Values estimated by a neural network for real and hypothetical materials (not calculations)

Calculations on AgPd14Sb (I4/mmm) with ML-r2SCAN meta-GGA yield a B of 175 GPa.
Calculations on Sc2SeS (R-3m) with ML-r2SCAN+rVV10 yield a lowest volume plasmon energy Ep of 8.8 eV.